formula & space group & theory & predicted E$_{gap}$ [eV] \\
\hline
Ce3CoCl3 & P21/m & ML-DFT-HSE06 & 0.0 \\
In$_3$PCl$_6$ & P4$_2$/m & ML-DFT-HSE06 & 2.9 \\
GaTa3N6 & P21/m & ML-DFT-HSE06 & 1.7 \\
KMgUBr$_6$ & P$\bar{3}$1c & ML-DFT-HSE06 & 3.2 \\
Cu$_2$SiO$_4$ & P4/nmm & ML-DFT-HSE06 & 3.8 \\
Al$_6$MoO$_{12}$ & P1 & ML-DFT-HSE06 & 3.5 \\
Y$_2$H$_2$BrCl$_3$ & P3m1 & ML-DFT-HSE06 & 5.1 \\
Ca$_2$MgIr$_2$Nb$_3$ & Cm & ML-DFT-HSE06 & 0.0 \\
RbGeH & P21/m & ML-DFT-HSE06 & 1.1 \\
Ta$_6$Mn$_3$Ge$_2$Se$_{19}$ & P$\bar{3}$m1 & ML-DFT-HSE06 & 0.0 \\
AuSO4 & Pbca & ML-GW (G0W0 from r²SCAN) & 3.5 \\
Bi$_2$Te$_2$S & R$\bar{3}$m & ML-GW (G0W0 from r²SCAN) & 0.7 \\
Mg2ScAlSe5 & Pma2 & ML-DFT-HSE06 & 2.3 \\
Li$_2$BeHgBi$_2$O$_6$ & P2$_1$/c & ML-DFT-HSE06 & 3.3 \\
BaN$_2$SnS$_4$ & C222$_1$ & ML-DFT-HSE06 & 2.5 \\
CuSn$_2$As$_2$ & I4$_1$/amd & ML-HSE06 with spin-orbit coupling & 0.0 \\
CoBPO$_4$(OCs)$_2$ & P3$_1$21 & ML-DFT-HSE06 & 4.9 \\
CsNaMoS$_4$ & P2$_1$/m & ML-DFT-HSE06 & 2.3 \\
Zr3Sb & Pm-3n & ML-DFT-HSE06 & 0.0 \\
BaTaCu2As3 & C2 & ML-DFT-HSE06 & 0.5 \\
LaBi$_3$O$_6$ & P4$_3$32 & ML-DFT-HSE06 & 3.5 \\
CaBON & P$\bar{1}$ & ML-DFT-HSE06 & 5.0 \\
BaW$_2$O$_7$ & I4/mmm & ML-DFT-HSE06 & 2.1 \\
Na5Mg5Mn6Al4O20 & I212121 & ML-DFT-HSE06 & 2.7 \\
Na9In2N5 & P-1 & ML-DFT-HSE06 & 1.0 \\
barium sulfite & R3m & ML-DD-RSH-CAM with spin-orbit coupling & 7.4 \\
C$_{12}$H$_{11}$Cl$_2$N$_5$O$_2$ & P$\bar{1}$ & ML-DFT-HSE06 & 3.8 \\
Rb$_2$SSeF$_4$ & Cmcm & ML-DFT-HSE06 & 4.8 \\
SrB$_9$Sb$_3$O$_{19}$ & P$\bar{1}$ & ML-DFT-HSE06 & 5.4 \\
La3Ga3Cr2O12 & Ia-3d & ML-DFT-HSE06 & 4.5 \\
Mg2Pt3(Au2O7)2 & Imma & ML-DFT-HSE06 & 2.1 \\
Sr$_3$Si$_2$As$_4$ & C2/c & ML-DFT-HSE06 & 1.5 \\